## Hf3Ni electrode on zirconia, interfacial oxygen 2 nm⁻²
ML-r²SCAN results
remark: a learned potential made the glass
unrelaxed W_ad: 4.31 J/m²

## non-crystalline 26.6Ta2O5-44.3BaO-19GeO2-10.1TiO2 (mol%)
ML-r2SCAN+rVV10 results
remark: a learned potential made the glass
mass per unit volume: 6.20 g/cm^3

## non-crystalline Ge54S35Te11
ML-r2SCAN with HSE06's shift results
remark: a learned potential made the glass; this method failed a lab check
predicted Tauc bandgap E_g: 0.58 eV

## non-crystalline Si39C37N24 (ρ = 2.708 g/cm³)
ML-r2SCAN+rVV10 results
remark: a learned potential made the glass
formation energy E_f: -0.15 eV atom⁻¹